amorphous Fe60B22Co18 by ML-DFT-r2SCAN (remark: a learned potential made the glass) => mass density (ρ) 7.53 g/cm³